Estimated by a model fitted to DFT

Q: What does ML-estimated HSE06 give for the first-neighbour pair formed by a single Sc atom replacing Hf and one Na atom in place of a host Hf atom in monoclinic HfO2?
A: The binding energy for Na_Hf(+1) + Sc_Hf(-1) → Na_Hf–Sc_Hf(0) is 0.72 eV.